ML-DFT-r2SCAN gives V3Nb on a-HfO2 (remark: a learned potential made the glass) an ideal work of separation with unrelaxed surfaces of 3.49 J m-2.
ML-DFT-r2SCAN predicts that Al3Y on a-HfO2 (remark: a learned potential made the glass) has an ideal work of separation with unrelaxed surfaces of 2.20 J m-2.
ML-DFT-r2SCAN predicts that crystalline V3WN4 on a-ZrO2 (remark: a learned potential made the glass) has an ideal work of separation with unrelaxed surfaces of 2.13 J m-2.
ML-DFT-r2SCAN predicts that PtPb on amorphous HfSiO4 (remark: a learned potential made the glass) has an ideal work of separation with unrelaxed surfaces of 0.22 J m-2.
ML-DFT-r2SCAN predicts that crystalline AlTc on a-HfO2, interfacial oxygen 7 nm⁻² (remark: a learned potential made the glass) has an ideal work of separation with unrelaxed surfaces of 3.05 J m-2.
ML-DFT-r2SCAN gives Ti3Co on a-HfO2, interfacial oxygen 4.5 nm⁻² (remark: a learned potential made the glass) an ideal work of separation with unrelaxed surfaces of 3.85 J m-2.
ML-DFT-r2SCAN predicts that Zn on a-Al2O3 (remark: a learned potential made the glass) has an ideal work of separation with unrelaxed surfaces of 0.72 J m-2.
ML-DFT-r2SCAN gives Sc3Zn on a-HfSiO4 (remark: a learned potential made the glass) an ideal work of separation with unrelaxed surfaces of 3.29 J m-2.
ML-DFT-r2SCAN predicts that crystalline Pt3Co on a-HfO2, interfacial oxygen 4.5 nm⁻² (remark: a learned potential made the glass) has an ideal work of separation with unrelaxed surfaces of 2.02 J m-2.
ML-DFT-r2SCAN gives GaY on a-HfO2 (remark: a learned potential made the glass) an ideal work of separation with unrelaxed surfaces of 3.08 J m-2.
ML-DFT-r2SCAN gives crystalline TiAlN2 on a-SiO2 (remark: a learned potential made the glass) an ideal work of separation with unrelaxed surfaces of 1.21 J m-2.
ML-DFT-r2SCAN predicts that Os3Mn on a-HfSiO4, interfacial oxygen 7 nm⁻² (remark: a learned potential made the glass) has an ideal work of separation with unrelaxed surfaces of 1.04 J m-2.